These calculated values have been blurred a little, so none is exact.

The approximate r2SCAN number for the impurity energy difference (In0.5Al0.5As bulk minus InP bulk) of Cu_i at the In0.5Al0.5As/InP(001) heterointerface (1.43×10¹⁴ per cm²) is -0.04 eV.
The transfer energy from bulk Si to bulk Ge for a substitutional Be impurity (Ge or Si site) at the Ge-on-Si(001) interface (1.69×10¹⁴ per cm²), according to approximate r2SCAN, is about -1.32 eV.
Method: approximate r2SCAN; property: impurity energy difference (AlAs bulk minus GaAs bulk); structure: In substituting for Al or Ga at the AlAs/GaAs(001) interface (1.56×10¹⁴ per cm²); value: about 0.01 eV.
For the impurity energy difference (In0.5Al0.5As bulk minus In0.5Ga0.5As bulk) of B in place of Al, Ga or In at the interface of In0.5Al0.5As on In0.5Ga0.5As(001) (1.44×10¹⁴ per cm²), approximate r2SCAN yields about 0.1 eV.
